Rough figures, taken from calculations and perturbed at random

- baddeleyite (zirconium dioxide), Ti atom occupying a Zr lattice site next to interstitial O: approximate HSE06 (0/+) level relative to the valence band maximum 1.15 eV
- m-hafnia, F atom occupying an O lattice site next to a Sc atom occupying a Hf lattice site: approximate HSE06 (0/+) level relative to the valence band maximum 0.6 eV
- diamond cubic silicon, substitutional Au next to substitutional P: approximate HSE06 (0/+) level relative to the valence band maximum -0.24 eV
- beta-silicon nitride, B atom occupying a Si lattice site next to a N vacancy defect: approximate HSE06 (remark: B_Si–v_N(-2) has rearranged away from the named sites; B_Si–v_N(-4) can rearrange into a lower defect; the host may rearrange around B_Si–v_N(-4); B_Si–v_N(-4) may not be converged) (4-/2-) level relative to the valence band maximum 6.08 eV